Properties predicted by machine learning.

Ti2SeS3 (P-3m1)
functional: ML-r2SCAN+rVV10
interband part of Im ε(ω) at a photon energy of 5 eV: 9

Ba$_{7}$Sr$_{14}$ReSi$_{2}$Pt$_{7}$ (Pm, monoclinic)
functional: ML-r²SCAN
lowest plasma frequency ω$_{p}$: 1.0 eV